Surrogate-model predictions

With estimated r2SCAN+rVV10, we obtain for a trigonal ZrTe2(0001)/cubic Ta(110) junction a work of separation (WoS) of 1.7 J/m².
With estimated r2SCAN+rVV10, we obtain for a tetragonal NbRu(101)/orthorhombic Mo2C(101) junction a work of separation (WoS) of 4.8 J/m².
With estimated r2SCAN+rVV10, we obtain for a cubic Ag(100)/hexagonal Y5Si3(0001) junction a work of separation (WoS) of 2 J/m².
With estimated r2SCAN+rVV10, we obtain for a cubic NdCd(110)/hexagonal Zn(0001) junction a work of separation (WoS) of 1.7 J/m².
Calculations on a hexagonal WC(11-20)/tetragonal Ta5Si3(101) junction with estimated r2SCAN+rVV10 yield a work of separation (WoS) of 5.5 J/m².
With estimated r2SCAN+rVV10, we obtain for a cubic SrTiO3(100)/cubic Ba2MgWO6(100) junction a work of separation (WoS) of 3 J/m².
Calculations on a tetragonal HfH2(112)/trigonal SrMg2Bi2(0001) junction with estimated r2SCAN+rVV10 (remark: this method failed a lab check: work of separation) yield a work of separation (WoS) of 1.4 J/m².
With estimated r2SCAN+rVV10, we obtain for a hexagonal Hf(10-11)/hexagonal AgCoO2(0001) junction (remark: this method failed a lab check: work of separation) a work of separation (WoS) of 2.9 J/m².
With estimated r2SCAN+rVV10, we obtain for the Rh(111)–fluorite-structured CdF2(110) interface (remark: this method failed a lab check: a work of adhesion's change between two substrates) an interfacial cleavage energy of 1.2 J/m².
With estimated r2SCAN+rVV10, we obtain for a hexagonal BaAg5(0001)/rhombohedral MgTiO3(0001) junction (remark: this method failed a lab check: work of separation) a work of separation (WoS) of 1.3 J/m².
Calculations on P3121 GeO2(10-10) on R-3 ZnSnF6(01-12) with estimated r2SCAN+rVV10 yield a work of separation (WoS) of 1.8 J/m².
Calculations on the Sn(100)–δ-MoN-structured MoN(10−11) interface with estimated r2SCAN+rVV10 (remark: this method has passed no lab check, and failed one on pairs that react) yield an interfacial cleavage energy of 1.9 J/m².
With estimated r2SCAN+rVV10, we obtain for a hexagonal Re(10-10)/hexagonal TaB2(10-11) junction a work of separation (WoS) of 4.3 J/m².
With estimated r2SCAN+rVV10, we obtain for an orthorhombic Cs2S(100)/monoclinic Ag2ZnSiO4(010) junction a work of separation (WoS) of 0.5 J/m².
Calculations on P63/mmc Ru(0001) on P63/mmc NiSb(10-11) with estimated r2SCAN+rVV10 yield a work of separation (WoS) of 3.2 J/m².
With estimated r2SCAN+rVV10, we obtain for a cubic Ir(111)/tetragonal BaZrN2(001) junction (remark: this method failed a lab check: work of separation) a work of separation (WoS) of 1.7 J/m².
With estimated r2SCAN+rVV10, we obtain for R-3c LaAlO3(11-20) on Pm-3m RbCaF3(110) a work of separation (WoS) of 1.3 J/m².
Calculations on an orthorhombic LaRh(010)/tetragonal Nb4O5(100) junction with estimated r2SCAN+rVV10 yield a work of separation (WoS) of 2.1 J/m².
With estimated r2SCAN+rVV10, we obtain for a trigonal Ni2In3(10-10)/cubic Ni3Si(110) junction a work of separation (WoS) of 3.3 J/m².
Calculations on Pm-3m TiRu(110) on Fm-3m LiBr(110) with estimated r2SCAN+rVV10 (remark: this method failed a lab check: work of separation) yield a work of separation (WoS) of 0.9 J/m².
With estimated r2SCAN+rVV10, we obtain for a cubic VIr3(110)/cubic CoAl(110) junction a work of separation (WoS) of 5.1 J/m².
With estimated r2SCAN+rVV10, we obtain for a tetragonal Cu2ZnSnSe4(100)/cubic NiO(100) junction a work of separation (WoS) of 0.6 J/m².
Calculations on a cubic Nb3Sn(110)/cubic Nb(110) junction with estimated r2SCAN+rVV10 yield a work of separation (WoS) of 4.3 J/m².
Calculations on an orthorhombic Ga(100)/cubic Yb(100) junction with estimated r2SCAN+rVV10 yield a work of separation (WoS) of 2.2 J/m².